# Surrogate-model predictions for known or invented materials (not calculations)

Within ML-r2SCAN+rVV10, CoHgPd₃Se₅ (C2/c) is found to have a shear modulus G of 22.6 GPa.
Interstitial H in LuI3 (P-31m) was studied in ML-r2SCAN+rVV10 with HSE06 band edges (remark: further charges may be stable), where its (-1/0) acceptor level above the valence band equals 1.67 eV.
Within ML-r2SCAN with hybrid band edges, amorphous Tb0.6In0.4O1.5 on GaSb (remark: a learned potential made the glass; this method failed a lab check; 4f levels left out) is found to have a conduction band lineup (Tb₀.₆In₀.₄O₁.₅ measured from GaSb) of 0.66 eV.
the Pt₇Pd (100) surface (Fm3̄m) was studied in ML-r²SCAN, where its surface formation energy equals 2.01 J/m2.
Within ML-r2SCAN with HSE06 band edges, a Na antisite on the O site in NaCu₃O₂ (Ibam) (remark: further charges may be stable) is found to have a (0/+1) donor level above the valence band of 1.11 eV.
Within ML-HSE06, Sr₇Mg₁₆In₇Sb₉Te₂₀ (P3m1) is found to have a predicted Eg of 1.09 eV.
Ge₀.₄₂Te₀.₃₂As₀.₂₆ glass was studied in ML-r2SCAN+rVV10 (remark: a learned potential made the glass), where its elastic modulus equals 33.9 GPa.
Bi₂O₃F (Amm2) was studied in ML-r2SCAN+rVV10, where its predicted Eg equals 0.05 eV.
Within ML-B3LYP, Al₄SnSb₂Te (P4̄2m) is found to have a high-frequency dielectric constant of 10.1.
the LaGa₀.₇₅Sc₀.₂₅O₃/Sr₀.₅Pb₀.₅ZrO₃ heterojunction on SrTiO₃(001) was studied in an ML model of a dielectric-dependent hybrid+SOC (remark: this method failed a lab check), where its valence band lineup (LaGa₀.₇₅Sc₀.₂₅O₃ measured from Sr₀.₅Pb₀.₅ZrO₃) equals -1.02 eV.
The H interstitial in Bi₄SnO₇ (Pmn2₁) was studied in an ML model of the study of a defect (r2SCAN, against HSE06's band edges) (remark: further charges may be stable), where its ΔHf of the defect at EF = E_VBM + Eg/2 in its most favorable growth limit equals 0.15 eV.
Within ML-r2SCAN with HSE06 band edges, Mo on V's site in CaVO2(SeO3)F (Pbca) (remark: further charges may be stable) is found to have a (0/+1) donor level above the valence band of 2.99 eV.
Pm and Th on each other's sites in PmTh2Pd (Cmcm) (charge: 0) was studied in ML-r²SCAN, where its formation energy of a close antisite pair equals 0.01 eV.
ISiS (Pnma) was studied in ML-r²SCAN, where its total (electronic + ionic) dielectric constant equals 6.8.
Within ML-r2SCAN+rVV10, BiTaO₄ (C2/c) is found to have an incompressibility of 128 GPa.
Pd₃Ge₂Te₂ in bilayer form was studied in ML-r2SCAN+rVV10 (remark: this method failed a lab check), where its work of adhesion (Wad) equals 0.541 J/m2.
TaNi₂ in contact with beryllium telluride (001) was studied in ML-r²SCAN, where its γ_int equals 1.36 J/m2.
Within ML-HSE06+SOC, Si0.0625Ge0.9375/In0.25Al0.75As on Si0.25Ge0.75(001) (remark: this method failed a lab check) is found to have a conduction band lineup (In₀.₂₅Al₀.₇₅As measured from Si₀.₀₆₂₅Ge₀.₉₃₇₅) of 0.04 eV.
S₀.₆₁Sb₀.₁₉Si₀.₁₃Ge₀.₀₇ glass was studied in ML-r2SCAN with HSE06's shift (remark: a learned potential made the glass; this method failed a lab check), where its predicted Tauc bandgap Eg equals 1.97 eV.
Within ML-r2SCAN+rVV10 with HSE06 band edges, a film of RbHoSe₂(0001) (R3̄m) on CuBS₂(110) (I4̄2d) (remark: 4f levels left out) is found to have a valence band lineup (RbHoSe₂ measured from CuBS₂) of 2.06 eV.
Within ML-r²SCAN, Rb₂Si₃O₇ (R3̄m) (T/K = 300) is found to have a lattice thermal conductivity without isotope scattering of 6.3 W m⁻¹ K⁻¹.
Nb₄O₉(O₂) (C2) was studied in ML-r²SCAN, where its incompressibility equals 139 GPa.
Cu3Si on amorphous Al2O3 was studied in ML-r²SCAN (remark: a learned potential made the glass; this method failed a lab check), where its Φm,eff equals 4.21 eV.
Within ML-r²SCAN, BaPb₂AtF₅ (P1) (remark: without LO-TO splitting) is found to have an ω_max(Γ) of 361 1/cm.